# ML estimates for known or invented materials

Mg$_{2}$AsN$_{3}$ (Imm2, orthorhombic); ML-r2SCAN; magnetic moment: 0.000 μ_B/atom
Ca$_{4}$P$_{2}$S$_{2}$O$_{7}$ (P-1, triclinic); ML-r2SCAN+rVV10; F$_{vib}$ including zero-point energy at 298 K: 45 meV/atom
Sr$_{2}$IrCuC (P4/mmm, tetragonal); ML-r2SCAN; absorption cross section per unit volume of a small sphere in water from 400 to 700 nm: 21.7 μm²/μm³
TiAu$_{9}$Zn$_{2}$ (P4/mmm, tetragonal); ML-r2SCAN; interband ε$_{2}$ at 3 eV: 13.3
Be2P2Se5 (P-3m1); ML-r2SCAN and r2SCAN+rVV10; birefringence magnitude: 0.966
CsNb$_{16}$C$_{8}$Mg$_{4}$Se$_{8}$ (P-6m2, hexagonal); ML-r2SCAN; Young's modulus of elasticity: 99 GPa
C$_{16}$H$_{14}$CdN$_{6}$ (P2$_{1}$/c, monoclinic); ML-r2SCAN+rVV10 shifted to the HSE06 gap; refractive index n (λ → ∞): 1.85
BaBeF$_{4}$(100) slab (Cmc2$_{1}$, orthorhombic); ML-r2SCAN; E$_{SS}$ − E$_{V}$ (filled surface states): 0.310 eV